Within ML-r2SCAN, indium arsenide (100) contacted by WRh₃ is found to have an interface energy per unit area of 0.76 J/m^2.

Within ML-r2SCAN+rVV10, rhombohedral zirconium dichloride (0001) grown on hexagonal tungsten diselenide (0001) (remark: this method failed a lab check) is found to have a work of separation of 0.26 J/m^2.

Rh₂WTi₃ (#123) was studied in ML-r2SCAN, where its formation energy equals -0.59 eV atom⁻¹.

A hydrogen-for-oxygen substitution (H_O) in scandium disilicate (#12) was studied in an ML model of the study of a defect (r2SCAN, against HSE06's band edges) (remark: further charges may be stable), where its mid-gap defect formation energy in the most favourable chemical-potential limit equals 0.63 eV.